Estimated by a model fitted to DFT

| Crystal | Symmetry | Case | Theory | Result |
|---|---|---|---|---|
| alpha-aluminum oxide | - | Co–N defect pair (Coᵢ–N_{O}) | ML-HSE06 hybrid DFT | E_bind ((N_{O}–Coᵢ)⁺⁴ formed from N_{O}⁺² + Coᵢ⁺², positive if bound) -0.45 eV |
| silicon | - | Co–vacancy defect pair (Coᵢ–Va_{Si}) | surrogate HSE06 hybrid DFT | E_bind (EF at the CBM, positive if bound) 2.01 eV |
| monoclinic HfO2 | P21/c | Te on O's site next to interstitial F | surrogate HSE06 hybrid DFT | E_bind (neutral defects, positive if bound) 1.84 eV |
| monoclinic ZrO2 | P21/c | Hf on Zr's site next to W on Zr's site | estimated HSE06 hybrid DFT | E_bind (EF at the CBM, positive if bound) -0.02 eV |
| rutile stannic oxide | #136 | S–Ag defect pair (S_{O}–Ag_{Sn}) | ML-HSE06 hybrid DFT | E_bind (neutral defects, positive if bound) 3.25 eV |
| zircon-type ZrSiO₄ | - | Cu–Ag defect pair (Cuᵢ–Ag_{Zr}) | surrogate HSE06 hybrid DFT | E_bind ((Ag_{Zr}–Cuᵢ)⁰ formed from Ag_{Zr}⁻² + Cuᵢ⁺², positive if bound) 2.84 eV |
| gallium(III) nitride | - | Sn–Na defect pair (Sn_{Ga}–Na_{Ga}) | surrogate HSE06 hybrid DFT | E_bind (neutral defects, positive if bound) 3.2 eV |
| wurtzite ZnO | P63mc | K on Zn's site next to Sn on Zn's site | surrogate HSE06 hybrid DFT | E_bind (EF at midgap, positive if bound) 1 eV |
| α-quartz silicon dioxide | - | N–Se defect pair (Nᵢ–Se_{O}) | surrogate HSE06 hybrid DFT | E_bind ((Se_{O}–Nᵢ)⁺¹ formed from Se_{O}⁰ + Nᵢ⁺¹, positive if bound) 1.25 eV |
| gallium(III) arsenide | - | Co–Ti defect pair (Coᵢ–Ti_{Ga}) | ML-estimated HSE06 hybrid DFT | E_bind ((Ti_{Ga}–Coᵢ)⁺² formed from Ti_{Ga}⁺¹ + Coᵢ⁺¹, positive if bound) -0.24 eV |
| C | Fd-3m | Si on C's site next to Sn on C's site | ML-predicted HSE06 hybrid DFT | E_bind (neutral defects, positive if bound) -3.18 eV |
| aluminum arsenide | - | Ni–P defect pair (Niᵢ–P_{As}) | ML-HSE06 hybrid DFT | E_bind ((P_{As}–Niᵢ)⁰ formed from P_{As}⁰ + Niᵢ⁰, positive if bound) 0.18 eV |
| rhombohedral LAO | #167 | Ni–S defect pair (Niᵢ–S_{O}) | estimated HSE06 hybrid DFT | E_bind (neutral defects, positive if bound) 0.46 eV |
| rutile TiO2 | P42/mnm | C on O's site next to N on O's site | ML-HSE06 hybrid DFT | E_bind ((C_{O}–N_{O})⁺³ formed from C_{O}⁺⁴ + N_{O}⁻¹, positive if bound) 1.49 eV |
| CuAu-type InGaAs₂ | - | Na–B defect pair (Na_{Ga}–B_{Ga}), ordered alloy structure | surrogate HSE06 hybrid DFT | E_bind (EF at the VBM, positive if bound) 0.33 eV |
| monoclinic IGZO | #10 | vacancy–Y defect pair (Va_{O}–Y_{Ga}), ordered alloy structure | ML-estimated HSE06 hybrid DFT | E_bind ((Y_{Ga}–Va_{O})⁺² formed from Y_{Ga}⁰ + Va_{O}⁺², positive if bound) 0.17 eV |